Predictions of a model fitted to DFT (not simulated directly):

crystal, space group, functional, effective hole mass [m_e]
Li6OsO6, R-3, ML-r²SCAN, 6.1